FePd (100)/FeCo (110) interface by ML-r2SCAN+rVV10 (remark: this method failed a lab check) => W_sep 4.16 J/m²
Cmmm Nb5B6(010) on Fdd2 Y3Ge5(010) by ML-r2SCAN+rVV10 (remark: this method failed a lab check) => W_sep 3.32 J/m²
SrO2 (001)/ZnO (11-20) interface by ML-r2SCAN+rVV10 (remark: this method failed a lab check) => W_sep 0.73 J/m²
PdCoO2 (0001)/HfC (100) interface, lattice match 2 by ML-r2SCAN+rVV10 (remark: this method failed a lab check) => W_sep 4.02 J/m²
YGa2 (11-20)/CsPbCl3 (100) interface, lattice match 3 by ML-r2SCAN+rVV10 (remark: this method failed a lab check) => W_sep 0.88 J/m²
Pm-3m Na3OCl(110) on Pm-3m Mg3NF3(100), fit 2 by ML-r2SCAN+rVV10 (remark: this method failed a lab check) => W_sep 0.72 J/m²
PtSn (10-10)/Hf (0001) interface by ML-r2SCAN+rVV10 (remark: this method failed a lab check) => W_sep 3.19 J/m²
LaCuOS (101)/CeO2 (110) interface by ML-r2SCAN+rVV10 (remark: this method failed a lab check) => W_sep 1.24 J/m²